Estimated by a model fitted to DFT

| formula | functional | remark | work of separation [J/m²] |
|---|---|---|---|
| film of Fm3̄m Au(111) on Fm3̄m Co₂FeAl(111) | ML-predicted r2SCAN+rVV10 | - | 3.19 |
| Pnma AlO2H(100) on I-4 BAsO4(100) | ML-predicted r2SCAN+rVV10 | - | 0.46 |
| Fd-3m MgAl2O4(100) on P-421m BaTe3(001) | ML-predicted r2SCAN+rVV10 | - | 1.12 |
| film of P3̄1m Ta₂N(101̄0) on I4/mmm TiH₂(101) | ML-predicted r2SCAN+rVV10 | - | 3.11 |
| R-3m TlErS2(0001) on P-3m1 BaMg2P2(0001) | ML-predicted r2SCAN+rVV10 | - | 0.32 |
| Ce(001)/Al-ended AlB₂(0001) (aluminium diboride structure) interface | ML-predicted r2SCAN+rVV10 | this method has passed no lab check, and failed one on pairs that react | 2.29 |
| film of Fm3̄m HfC(100) on Pnma Ca₂Sn(100) | ML-predicted r2SCAN+rVV10 | this method failed a lab check: work of separation | 0.98 |
| film of P6/mmm ThNi₂(101̄0) on P2₁3 CoSi(100) | ML-predicted r2SCAN+rVV10 | - | 3.85 |